Rough figures, taken from calculations and perturbed at random

{"formula": "theta-Al2O3", "case": "first-neighbour pair formed by the Al vacancy and a vacancy left by a missing O atom", "xc": "approximate HSE06", "E_C − ε(+1/0) [eV]": 5.97}